A fitted model's guesses for known or invented materials (not simulated directly):

Formula	Symmetry	Case	Functional	Remark	Result
O32VW7Zn16	#5	-	ML-r2SCAN meta-GGA	-	modulus of rigidity (G) 36.2 GPa
B14Mn9Mo2TaW9	#70	neutral missing tantalum atom, Ta-rich	ML-GGA-PBEsol	-	formation enthalpy 2.64 eV
Cd2O4Sr	#227	neutral missing strontium atom, Sr-rich	ML-r²SCAN+U	-	formation enthalpy 8.54 eV
GaO6PdRh	#102	missing palladium atom, in the growth limit that most favours this defect	ML-r²SCAN with HSE06 band edges	further charges may be stable	formation energy with the Fermi level at midgap 4.88 eV
film of Pt3Hf on amorphous HfSiO4	-	-	ML-r2SCAN meta-GGA	a learned potential made the glass; this method failed a lab check	effective work function (EWF) 4.84 eV
Ir3O8Ti(0 1 0) slab	#71	-	ML-r2SCAN meta-GGA	-	r²SCAN adsorption energy of S -0.28 eV
ZrNi on AlGaAs2(001)	-	-	ML-r2SCAN meta-GGA	-	interface energy -0.01 J/m^2
(Ga,Nb)O_x-inserted amorphous SiO2/HfO2 at a cation dose of 10.9×10¹⁴ cm⁻² (50% Ga, 50% Nb)	-	-	ML-r2SCAN meta-GGA	a learned potential made the glass; this method failed a lab check; the HfO2 is largely crystalline	Vth change 0.001 V
amorphous Sb38Ge14Bi26Si22	-	-	ML-r²SCAN with HSE06's shift	a learned potential made the glass; this method failed a lab check	estimated Tauc gap 0.39 eV
C3PZr4(0001) slab	#194	-	ML-r2SCAN meta-GGA	-	surface energy γ 2.08 J/m^2
amorphous Y0.9Ge0.1O1.55 in contact with InAs	-	-	ML-r²SCAN with hybrid band edges	a learned potential made the glass; this method failed a lab check	E_c(Y0.9Ge0.1O1.55) - E_c(InAs) 3.13 eV
CuInS4Sn(0 0 1) slab	#91	-	ML-r²SCAN+rVV10	-	surface energy γ 0.60 J/m^2
amorphous Si55Fe45	-	-	ML-r²SCAN with HSE06's shift	a learned potential made the glass; this method failed a lab check	estimated Tauc gap 2.71 eV
amorphous In91Sn9 oxide	-	-	ML-r²SCAN+rVV10	a learned potential made the glass	formation energy per atom -1.77 eV/atom
AgZnPO4	I-4	-	ML-r2SCAN meta-GGA	-	effective mass of electrons 0.46 m_e
Be3Y2GeSe4	Pna21	(112) surface	ML-r2SCAN meta-GGA	-	surface energy γ 0.65 J/m^2